# Values estimated by a neural network for known or invented materials (not first-principles results)

Within ML-r²SCAN, amorphous strontium aluminum oxynitride (Al/(Sr+Al) = 0.31, N/(N+O) = 0.18) (remark: a learned potential made the glass) is found to have an εs of 14. Within ML-r²SCAN, amorphous Sr0.47Ta0.33Y0.15Al0.05O1.595 (remark: a learned potential made the glass) is found to have an εs of 15.